# A fitted model's guesses for real and hypothetical materials (not calculations)

Formula & Space group & Case & Theory & Surface energy per unit area [J/m^2] \\
\hline
Ti7CdC6H2 & R-3m & (10-14) surface & ML-r2SCAN meta-GGA & 1.7 \\
NiTe$_3$ & #164 & (10$\bar{1}$0) surface & ML-r2SCAN+rVV10 & 0.4 \\
Pt$_6$Ni$_2$Mo & #12 & (2 0 $\bar{1}$) surface & ML-r2SCAN+rVV10 & 2.4 \\
In$_2$CaAs$_2$ & #139 & (1 1 2) surface & ML-r2SCAN meta-GGA & 0.4 \\
V$_4$Ga$_6$Ba$_5$O$_{24}$ & #98 & (3 2 1) surface & ML-r2SCAN meta-GGA & 0.9 \\
Ti$_3$Pt & #166 & (01$\bar{1}$5) surface & ML-r2SCAN meta-GGA & 2.1 \\
InNaTe & #63 & (1 3 0) surface & ML-r2SCAN meta-GGA & 0.2 \\
BiSnInCu & #166 & (10$\bar{1}$4) surface & ML-r2SCAN+rVV10 & 0.6 \\
InCdAlSe$_2$O$_2$ & #227 & (2 1 0) surface & ML-r2SCAN meta-GGA & 0.5 \\
Nb$_5$GeSb$_2$ & #140 & (1 0 3) surface & ML-r2SCAN+rVV10 & 2.0 \\
SnGa$_3$Zn$_3$K$_3$S$_{11}$ & #132 & (1 0 0) surface & ML-r2SCAN meta-GGA & 0.3 \\
Zr$_3$O$_3$N$_2$ & #63 & (0 2 3) surface & ML-r2SCAN meta-GGA & 1.2 \\
Pt$_3$SnCu$_2$ & #12 & (1 0 0) surface & ML-r2SCAN+rVV10 & 1.6 \\
MnPt5P & P4/mmm & (104) surface & ML-r2SCAN meta-GGA & 1.7 \\
Pt$_2$Ca & #227 & (0 0 1) surface & ML-r2SCAN meta-GGA & 1.4 \\
GaOF & Pnma & (110) surface & ML-r2SCAN+rVV10 & 0.9 \\
hafnium diboride & #191 & (11$\bar{2}$2) surface & ML-r2SCAN+rVV10 & 3.6 \\
Cr$_{11}$VTa$_4$Ti$_2$ & #156 & (11$\bar{2}$0) surface & ML-r2SCAN meta-GGA & 3.2 \\
Ni$_5$Sc$_2$B$_4$ & #12 & (2 0 1) surface & ML-r2SCAN meta-GGA & 2.2 \\
Sb$_3$AsSe$_4$Br$_3$Cl & #1 & (1 0 0) surface & ML-r2SCAN+rVV10 & 0.2 \\
Ti$_3$S$_5$ & #15 & (1 1 2) surface & ML-r2SCAN+rVV10 & 0.6 \\
Zn$_6$ZrHf$_5$ & #142 & (1 0 1) surface & ML-r2SCAN meta-GGA & 2.0 \\
Li$_3$HfB & #221 & (1 0 0) surface & ML-DFT (PBEsol) & 0.8 \\
Pb$_3$TlPd$_2$ & #42 & (0 1 0) surface & ML-r2SCAN meta-GGA & 0.5 \\
PdBa$_6$P & #12 & (1 1 1) surface & ML-r2SCAN meta-GGA & 0.3 \\
Cs2SeS4 & C2/m & (31-2) surface & ML-r2SCAN+rVV10 & 0.3 \\
ZrRbSi$_4$P$_7$ & #160 & (10$\bar{1}$4) surface & ML-r2SCAN meta-GGA & 0.6 \\
Be$_5$Sr$_3$Rb$_4$Sb$_3$H$_{11}$ & #2 & (1 0 0) surface & ML-r2SCAN+rVV10 & 0.4 \\
Bi$_7$Cu$_{10}$Nb$_3$ & #71 & (1 3 0) surface & ML-r2SCAN meta-GGA & 0.5 \\
Mn$_{12}$Zr$_2$P$_7$ & #174 & (0001) surface & ML-r2SCAN meta-GGA & 1.7 \\
Ir$_3$Nb$_2$ & #71 & (0 0 1) surface & ML-r2SCAN meta-GGA & 2.7 \\
La2Bi12Sb6Se27 & Cmm2 & (100) surface & ML-r2SCAN+rVV10 & 0.4 \\